Output of a DFT surrogate (not simulated directly).

According to ML-RPBE, the (-211) surface of Ba4Sr12NdPd8Au5 in P1 has a ΔE_N (RPBE) of -0.1 eV.
According to ML-r2SCAN, the antimony selenide(10-11) surface in R-3m has a H adsorption energy (r2SCAN) of 0.7 eV.
At the ML model of the study of adsorption in HSE06+D4 (starting from r2SCAN's structures) level, the Sc3MnN4(11-23) surface in R-3c shows a HSE06+D4 adsorption energy of hydrogen of -0.9 eV.
At the ML-RPBE level, the GaAl8(1 0 0) surface in I4/mmm shows a ΔE_H (RPBE) of 0.1 eV.
According to ML-r2SCAN, the Sc5Ir4Al(1 1 1) surface in P4/mmm has a H adsorption energy (r2SCAN) of -1.1 eV.
At the ML-RPBE level, the (101) surface of BaSeO3 in Cc shows a DFT-RPBE CH3 adsorption energy of 1.6 eV.
According to ML-RPBE, the ordered FeSb0.5As0.5(1 0 0) surface in Pna21 has a ΔE_H (RPBE) of -0.1 eV.
At the ML-RPBE level, the Ni2Cu(01-12) surface in P-3m1 shows a ΔE_C (RPBE) of 2.0 eV.
At the ML model of the study of adsorption in HSE06 (starting from r2SCAN's structures) level, the (110) surface of ZnS in F-43m shows a HSE06-calculated sulfur adsorption energy ΔE_S of 1.1 eV.
At the ML-RPBE level, the Tb3Hf4U4V12As9S4(0 1 1) surface in Amm2 shows a DFT-RPBE CO adsorption energy of -2.1 eV.
At the ML-r2SCAN level, the (11-21) surface of Ag5Zn in P-62m shows a DFT-r2SCAN NH3 adsorption energy of -0.5 eV.
According to an ML model of the study of adsorption in HSE06+D4 (starting from r2SCAN's structures), the (114) surface of TiIr7 in I4/mmm has an E_ads of CO (HSE06+D4) of -2.5 eV.
At the ML-RPBE level, the (112) surface of PrRu2GeC in Cmcm shows a ΔE_H (RPBE) of -0.8 eV.
According to ML-RPBE, the Hf3Sn2N(1 1 1) surface in P4132 has a ΔE_H (RPBE) of -1.0 eV.
At the ML-RPBE level, the Hf3GeB2TeIr2(2 1 0) surface in Pnma shows a DFT-RPBE COOH adsorption energy of -1.5 eV.
According to ML-RPBE, the (100) surface of GaAl4As5 in I-4 has a ΔE_H (RPBE) of 0.7 eV.